Formula & Space group & Case & Theory & Remark & Result \\
\hline
cubic Au₄Os₉Be₃Ti₈ & Im3̄m & - & ML-r2SCAN & - & plasma energy 2.9 eV \\
interface between a-Sr₂Ga₂O₅ and 4H-SiC & - & - & ML-r2SCAN with hybrid band edges & a learned potential made the glass; this method failed a lab check & conduction band discontinuity (Sr₂Ga₂O₅ minus 4H-SiC) -0.4 eV \\
TiIn2Ge & I4/mmm & - & ML-r2SCAN & - & formation energy from the elements -0.1 eV atom⁻¹ \\
tetragonal Sn₂Ni₂₅Mn₇Mg₃ & I4/mmm & - & ML-r2SCAN & - & rigidity modulus 80 GPa \\
non-crystalline Ge₁₀As₂₃Se₆₇ & - & - & ML-r2SCAN+rVV10 & a learned potential made the glass & per-atom formation energy -0.1 eV atom⁻¹ \\
Sr3Nb2O8 & C2/c & (11-1) surface, from the bulk band edges & ML-r2SCAN & - & IP 5.1 eV \\
rhombohedral V₇Ti & R3̄m & (101̄7)-oriented surface & ML-r2SCAN+rVV10 & - & electron work function 4.1 eV \\
La6Pt2In & C2/m & - & ML-r2SCAN & - & rigidity modulus 16 GPa \\